Approximate values: calculated results with some random noise added.

In approximate r2SCAN, the binding energy for (C_N-O_i)[1+] from C_N[1+] + O_i[0] (positive if bound) associated with C_N–O_i in beta-Si3N4 is about 1.80 eV.
The table lists the approximate HSE06 binding energy for EF at midgap (positive if bound) for Mg_B–Mg_B in BN (F-43m, #216) as -1.2 eV.
The approximate HSE06 value of the binding energy for (Ga_Si-P_Si)[0] from Ga_Si[1-] + P_Si[1+] (positive if bound) for Ga_Si–P_Si in zinc-blende SiGe (ordered alloy) (remark: Ga_Si–P_Si(0) can rearrange into a lower defect; P_Si(+1) can rearrange into a lower defect) is 0.4 eV.
The approximate HSE06 binding energy for EF at midgap (positive if bound) for a vacancy of O next to a vacancy of O in Cu2O (Pn-3m) is about -0.07 eV.
Turning to La_Hf–Sn_Hf in monoclinic HfO2, the approximate HSE06 binding energy for EF at midgap (positive if bound) amounts to -0.01 eV.
The approximate PBE0 result for the binding energy for (Al_Mg-Ti_Mg)[3+] from Al_Mg[1+] + Ti_Mg[2+] (positive if bound) of Al_Mg–Ti_Mg in B1 MgO is -1.00 eV.
The approximate r2SCAN result for the binding energy for (B_Al-Zr_Al)[0] from B_Al[0] + Zr_Al[0] (positive if bound) of B_Al–Zr_Al in wurtzite AlN (P6_3mc, #186) is 0.83 eV.
For the binding energy for (P_Se-V_Se)[2-] from P_Se[1-] + V_Se[1-] (positive if bound) for P on Se's site next to a vacancy of Se in 2H-WSe2 (P63/mmc) (remark: P_Se–v_Se(-2) has its parts in two layers), the approximate r2SCAN value is 0.1 eV.
